Values estimated by a neural network for known or invented materials (not first-principles results).

With ML-r²SCAN+U and HSE06, we obtain for (MgO)2As2O7 (space group Pbcn) an optical dielectric constant of 2.46.
Calculations on NaInGaF3 (space group P1) with ML-r²SCAN yield an ion-clamped dielectric constant (r²SCAN) of 4.22.
Calculations on Nb2SeSBr2 (space group Imm2) with ML-r²SCAN yield an ion-clamped dielectric constant (r²SCAN) of 8.9.
Calculations on Mg7Zn2Cd3Se7S5 (space group R3m) with ML-r²SCAN yield an ion-clamped dielectric constant (r²SCAN) of 4.88.
With ML-HSE06, we obtain for BaSrSiO4 (space group P212121) an optical dielectric constant of 3.14.
With ML-HSE06, we obtain for GdBiO3 (space group R-3) an optical dielectric constant of 4.63.
Calculations on EuSc2O4 (space group Fd-3m) with ML-r²SCAN yield an optical dielectric constant of 5.36.
With ML-r²SCAN, we obtain for BaTe2F10 (space group C2/c) an ion-clamped dielectric constant (r²SCAN) of 2.53.
With ML-HSE06, we obtain for Ba3Ag2Te4 (space group C2/m) an optical dielectric constant of 6.68.
With ML-r²SCAN, we obtain for RbCdAs (space group P213) an optical dielectric constant of 9.1.
Calculations on CdZnSe2 (space group I-42d) with ML-r²SCAN yield an ion-clamped dielectric constant (r²SCAN) of 6.51.
Calculations on Al14Si7Hg7SeO44 (space group P21/c) with ML-r²SCAN yield an ion-clamped dielectric constant (r²SCAN) of 3.43.
Calculations on BaCaAs2 (space group P-62m) with ML-HSE06 yield an optical dielectric constant of 7.32.
Calculations on Li2MgZrO4 (space group Imm2) with ML-HSE06, on the structure from r²SCAN+rVV10 yield a high-frequency dielectric constant (HSE06) of 3.54.
With ML-r²SCAN and r²SCAN+rVV10, we obtain for MgBeSe2 (space group I-42d) an optical dielectric constant of 4.99.
Calculations on Na3AlO3 (space group P-1) with ML-r²SCAN yield an optical dielectric constant of 2.50.
Calculations on TaB12H12 (space group P31c) with ML-HSE06 yield an optical dielectric constant of 3.89.
Calculations on Ba9Hf8SnO27 (space group P-31m) with ML-r²SCAN yield an optical dielectric constant of 4.26.
Calculations on RaHf3Mn2Pd3O15 (space group Cmcm) with ML-r²SCAN yield an optical dielectric constant of 7.30.
With ML-r²SCAN, we obtain for ZnGa2S4 (space group P21) an ion-clamped dielectric constant (r²SCAN) of 5.33.
With ML-r²SCAN, we obtain for CaAgMgF6 (space group P21) an optical dielectric constant of 2.66.
With ML-HSE06, we obtain for Na2SbAsO6 (space group R3) an optical dielectric constant of 2.98.
Calculations on CsTaF6 (space group R-3) with ML-r²SCAN yield an optical dielectric constant of 2.09.
With ML-r²SCAN+U and HSE06, we obtain for MgTi(BO3)2 (space group R-3) an optical dielectric constant of 3.67.
With ML-HSE06, we obtain for Cs2ScF5 (space group P4/mmm) an optical dielectric constant of 2.07.
Calculations on YTa(PO4)2(SO4) (space group Cc) with ML-r²SCAN yield an ion-clamped dielectric constant (r²SCAN) of 2.81.
With ML-r²SCAN, we obtain for VAg4P7Pd4O28 (space group Pna21) an ion-clamped dielectric constant (r²SCAN) of 4.61.
With ML-r²SCAN, we obtain for NaAlGe3C4 (space group Pmn21) an ion-clamped dielectric constant (r²SCAN) of 6.87.
With ML-HSE06, we obtain for LiCoO2 (space group P21/m) an optical dielectric constant of 4.93.
Calculations on In4GaCuSe8 (space group R3m) with ML-r²SCAN yield an ion-clamped dielectric constant (r²SCAN) of 10.1.
Calculations on Ca2GeO4 (space group Fddd) with ML-HSE06 yield an optical dielectric constant of 2.99.
With ML-r²SCAN, we obtain for Sr2LaBiO6 (space group P21/c) an optical dielectric constant of 4.25.